Estimates from a network trained on simulations for materials that may not exist (not calculations):

We ran ML-r2SCAN meta-GGA on Zr$_{4}$Ga$_{5}$ [I4/mmm] and found that its bulk modulus B is 114 GPa.
When amorphous Sb21Se48Sn31 is calculated with ML-r2SCAN meta-GGA (remark: a learned potential made the glass), the ε$_{s}$ is 36.2.
We ran ML-r2SCAN+rVV10 on amorphous Pb$_{0.46}$La$_{0.25}$Al$_{0.2}$Si$_{0.09}$O$_{1.32}$ (remark: a learned potential made the glass) and found that its modulus of elasticity is 48.4 GPa.
We ran ML-r2SCAN meta-GGA on Zr$_{3}$NAl$_{5}$ [P$\bar{6}$2m] and found that its Drude plasma frequency is 3.30 eV.
We ran ML-r2SCAN meta-GGA on the Re$_{2}$IrB$_{6}$(010) surface [Cmcm] and found that its workfunction is 5.02 eV.
When C$_{2}$H$_{8}$I$_{2}$CoN$_{4}$S$_{2}$ [Cc] is calculated with ML-HSE06 hybrid DFT, the predicted VBM–CBM gap is 3.28 eV.
When amorphous Ge$_{0.15}$Sb$_{0.35}$S$_{0.5}$ is calculated with ML-r2SCAN+D3 (remark: a learned potential made the glass), the predicted electronic band gap ignoring tail states is 1.55 eV.
When In0.8125Ga0.1875As0.8125Sb0.1875/InAs on GaSb(110) is calculated with ML-HSE06 with spin–orbit coupling (remark: this method failed a lab check), the ΔE$_{c}$ (InAs relative to In$_{0.8125}$Ga$_{0.1875}$As$_{0.8125}$Sb$_{0.1875}$) is -0.06 eV.
When interstitial Mg in Mg4ZnS5 [I-4m2] is calculated with ML-DD-RSH-CAM (remark: further charges may be stable), the (+/0) CTL above the VBM is 4.48 eV.
We ran ML-r2SCAN+rVV10 on amorphous Ge$_{0.46}$B$_{0.35}$Zr$_{0.19}$O$_{1.82}$ (remark: a learned potential made the glass) and found that its formation energy per atom is -2.33 eV atom⁻¹.
We ran ML-r2SCAN meta-GGA on the Fe$_{8}$AuB$_{8}$(11$\bar{2}$0) surface [P$\bar{6}$] and found that its workfunction is 4.66 eV.
When amorphous Si$_{0.11}$As$_{0.21}$Te$_{0.58}$Se$_{0.1}$ is calculated with ML-r2SCAN+D3 (remark: a learned potential made the glass), the predicted electronic band gap ignoring tail states is 1.15 eV.
When a film of BiZr on amorphous Al$_{2}$O$_{3}$ is calculated with ML-r2SCAN meta-GGA (remark: a learned potential made the glass; this method failed a lab check), the eWF is 4.00 eV.
We ran ML-r2SCAN meta-GGA on CrB$_{24}$Mo$_{7}$W$_{4}$ [P4/mbm] and found that its G-modulus is 231 GPa.
When a substitutional Tm impurity at the Sr site in SrCO$_{3}$ (strontium carbonate) [R$\bar{3}$c] is calculated with ML-r2SCAN with HSE06 band edges (remark: further charges may be stable; 4f levels left out), the (+/0) CTL above the VBM is 5.26 eV.
When the Gd$_{3}$ScO$_{6}$(21$\bar{3}$4) surface [R$\bar{3}$] is calculated with ML-r2SCAN meta-GGA, the surface energy γ is 1.28 J/m^2.